Surrogate-model predictions

[ML-estimated r2SCAN+rVV10] Cmcm BaZnOS(010) grown on R3̄m CaUO₄(011̄2): work of separation W_sep = 0.78 J m⁻²
[ML-estimated r2SCAN+rVV10] Pm3̄m BaSnO₃(110) grown on F4̄3m Li₂AgSb(110): work of separation W_sep = 1.35 J m⁻²
[ML-estimated r2SCAN+rVV10] Fm-3m Ir(111) on R3m NiS(10-11): work of separation W_sep = 2.68 J m⁻²
[ML-estimated r2SCAN+rVV10] Cmcm HfSi₂(010) grown on Fd3̄m ZnAl₂O₄(100) (remark: this method failed a lab check: work of separation): work of separation W_sep = 2.98 J m⁻²
[ML-estimated r2SCAN+rVV10] P6/mmm BaAg₅(101̄0) grown on Fm3̄m Ag(110): work of separation W_sep = 1.96 J m⁻²
[ML-estimated r2SCAN+rVV10] Na(110) on Ti-terminated aluminium diboride-structured TiB₂(0001) (remark: this method has passed no lab check, and failed one on pairs that react): work of separation W_sep = 1.61 J m⁻²
[ML-estimated r2SCAN+rVV10] P4/mmm FePt(100) grown on R3̄c LaCuO₃(011̄2): work of separation W_sep = 4.34 J m⁻²
[ML-estimated r2SCAN+rVV10] Pnma HfSi(210) grown on Fm3̄m HfB₁₂(100): work of separation W_sep = 3.51 J m⁻²
[ML-estimated r2SCAN+rVV10] I41/a BaAu2O4(101) on Pnnm RuSb2(010): work of separation W_sep = 1.5 J m⁻²
[ML-estimated r2SCAN+rVV10] P6₃/mcm Hf₅Al₃N(101̄0) grown on Pm3̄m KZnF₃(110) (remark: this method failed a lab check: work of separation): work of separation W_sep = 1.51 J m⁻²
[ML-estimated r2SCAN+rVV10] Fm3̄m Rh(100) grown on Pmc2₁ AlInN₂(010) [wurtzite (10-10)] (remark: this method failed a lab check: work of separation): work of separation W_sep = 3 J m⁻²
[ML-estimated r2SCAN+rVV10] Fm3̄m PbS(110) grown on Ama2 Sr₂GeSe₄(010): work of separation W_sep = 0.58 J m⁻²
[ML-estimated r2SCAN+rVV10] Fm3̄m Cu(111) grown on F4̄3m InSb(100) (remark: this method failed a lab check: work of separation): work of separation W_sep = 1.57 J m⁻²
[ML-estimated r2SCAN+rVV10] Pm3̄m Pd₃Sn(111) grown on Pm3̄m CoAl(100): work of separation W_sep = 3.89 J m⁻²
[ML-estimated r2SCAN+rVV10] R32 Ni₃Se₂(101̄1) grown on Fm3̄m Co₂MnSi(110): work of separation W_sep = 2.04 J m⁻²
[ML-estimated r2SCAN+rVV10] P-3m1 BaMg2Sb2(0001) on R-3m RbLaS2(10-11): work of separation W_sep = 0.59 J m⁻²
[ML-estimated r2SCAN+rVV10] I4/mcm Co₂B(211) grown on P6₃/mmc Tb(101̄0): work of separation W_sep = 4 J m⁻²
[ML-estimated r2SCAN+rVV10] Fd3̄m Ge(110) grown on Pnma Na₂S₅(110): work of separation W_sep = 0.72 J m⁻²
[ML-estimated r2SCAN+rVV10] P6₃/mmc Pt₂B(0001) grown on R3̄ SbI₃(011̄2) (remark: this method failed a lab check: work of separation): work of separation W_sep = 1.09 J m⁻²
[ML-estimated r2SCAN+rVV10] I4/mcm Mo₂B(101) grown on P6₃/mmc Re(101̄0): work of separation W_sep = 5.98 J m⁻²
[ML-estimated r2SCAN+rVV10] P6₃/mmc TiSe(101̄0) grown on Fd3̄m ZrMo₂(100): work of separation W_sep = 2.64 J m⁻²
[ML-estimated r2SCAN+rVV10] Fm3̄m Al(110) grown on I4/mmm ZrAl₃(101): work of separation W_sep = 2.37 J m⁻²
[ML-estimated r2SCAN+rVV10] I4/mmm TaNi₂(110) grown on Cmcm HfTe₅(010): work of separation W_sep = 1.59 J m⁻²
[ML-estimated r2SCAN+rVV10] I4/mcm Ta₂B(211) grown on Im3̄m Cs(100): work of separation W_sep = 1.01 J m⁻²
[ML-estimated r2SCAN+rVV10] I4/mmm In(001) on Pnma BiCuS2(001) (remark: this method failed a lab check: work of separation): work of separation W_sep = 0.61 J m⁻²
[ML-estimated r2SCAN+rVV10] Fm3̄m TiC(100) grown on Pm3̄m TiRu(100): work of separation W_sep = 5.01 J m⁻²
[ML-estimated r2SCAN+rVV10] P42/mnm TaO2(101) on I4/mmm HfH2(101): work of separation W_sep = 1.97 J m⁻²
[ML-estimated r2SCAN+rVV10] P6₃/mmc Sc₂O₂S(0001) grown on 4H SiC(0001)B: work of separation W_sep = 1.46 J m⁻²
[ML-estimated r2SCAN+rVV10] I4/mcm SrS₂(001) grown on F4̄3m BP(100): work of separation W_sep = 2.87 J m⁻²
[ML-estimated r2SCAN+rVV10] P4/nmm Ba₂OTe(001) grown on I4̄2d SiO₂(100): work of separation W_sep = 1.06 J m⁻²
[ML-estimated r2SCAN+rVV10] Tl(0001) on rock salt-structured NbC(001) (remark: this method has passed no lab check, and failed one on pairs that react): work of separation W_sep = 0.96 J m⁻²
[ML-estimated r2SCAN+rVV10] P4/mmm MnPd(101) grown on Cmcm SrSn(001): work of separation W_sep = 1.85 J m⁻²